Please note that all values here are machine-learned estimates of the indicated method's results, not actual calculations or measurements. Some random noise has been added.

Density functional theory with ML-estimated HSE06 puts the binding energy for germanium with the Pd_Ge substitutional defect sitting right next to one Co atom in an interstitial position (remark: all defects neutral) at 1.48 eV.
ML-estimated r2SCAN segregation energy per dopant atom for an interstitial N atom sitting between the Mo3Ge film and the Si(111) surface (remark: an idealized interface): -2.4 eV.
The ML-estimated r2SCAN result for the separation energy per unit area (after relaxation, impurity kept on the side that minimizes the energy) of Mo(110) deposited over S at a coverage of 0.55 ML on TiN(110) (rock salt structure) (remark: not checked against measurements) is about 1.4 J/m².
Density functional theory with ML-estimated r2SCAN+rVV10 puts the relaxed adhesion energy (work per area to split the interface, minimized over which surface keeps the impurity) for PbWO4(101) (scheelite structure) coated with Cr(110), with 5.6e14 F atoms per square centimetre at the boundary (remark: this method failed a lab check: a work of adhesion's change between two substrates) at about 0.8 J/m2.
Evaluating the segregation energy for Zn at a site normally held by Si located at the Si(001)/Nb3Pt boundary (remark: an idealized interface) with ML-estimated r2SCAN gives -2.1 eV.
The short answer is that the ML-estimated r2SCAN bulk-to-interface transfer energy (dopant energy at the best interface site minus that in the semiconductor) for interstitial Ti at the interface that Si(001) forms with amorphous Ta0.7Ga0.3O2.2 (remark: an idealized interface; a learned potential made the glass) is about -3.0 eV.
For reference, the ML-estimated r2SCAN interface segregation energy for an extra vanadium atom between lattice sites at the interface that Si(110) forms with Mg (remark: an idealized interface) is about -1.22 eV.
Based on ML-estimated HSE06, the defect binding energy (pair and separate parts all uncharged, positive means bound) for As on a host lattice site and the Br-on-Ge substitution in adjacent positions in the Ge lattice is estimated at 1.5 eV.
The ML-estimated r2SCAN functional places the work of separation after relaxation for Au(111) on Mo-ended MoB2(0001) (rhombohedral MoB2 structure) with 0.86 ML of O where the two meet (remark: not checked against measurements) at about 0.29 J/m2.
As for the nearest-neighbour pair of Na occupying one Si site and a single Mg atom replacing Si in Si (Fd-3m), the neutral binding energy (referenced to the two isolated neutral defects, positive if pairing is favoured) with ML-estimated HSE06 comes out at 2.0 eV.
The ML-estimated r2SCAN data give the relaxed work of separation for Ir(111) on V-ended aluminium diboride-type VB2(0001) with 9.3e14 atoms/cm² of B trapped beneath the film (remark: not checked against measurements) as 4.4 J/m².
Estimated work of separation for an interface holding 5.6e14 H atoms per square centimetre between Cu(001) and Al2O3(11-20) (corundum structure) (remark: not checked against measurements) (ML-estimated r2SCAN): 0.8 J/m2.
Estimated interstitial detachment energy (cost of moving the added interstitial far from the cluster, all species neutral) for interstitial Co trapped by a monovacancy with one Ge substituted in its first shell in silicon (ML-estimated HSE06): 4.2 eV.
Next is one C atom in place of a host Ge atom in the interfacial region of Rh/Ge(110) (remark: an idealized interface), where ML-estimated r2SCAN puts the best-site segregation energy (interface minus semiconductor interior) at -1.0 eV.
The table lists the ML-estimated HSE06 binding energy for the Sb_C substitutional defect with the Au_i defect as its nearest neighbour in 4H-SiC (remark: all defects neutral) as 2.03 eV.
The ML-estimated r2SCAN value of the relaxed interfacial work of separation for the CuAu(101)/cuprite-type Cu2O(111) interface with Cl at a coverage of 0.50 ML (remark: not checked against measurements) is about 0.61 J/m².
With ML-estimated r2SCAN, the interfacial segregation energy (energy at the preferred interface site, taking the semiconductor interior as zero) for CoSi2 on Ge(110) with the Ni_i defect at the interface (remark: an idealized interface) is about -1.50 eV.
Density functional theory with ML-estimated r2SCAN puts the dopant segregation energy (best interface site relative to the semiconductor interior, negative if the interface is preferred) for Bi on the Si sublattice located at the Si(111)/TiPt3 boundary (remark: an idealized interface) at about -1.6 eV.
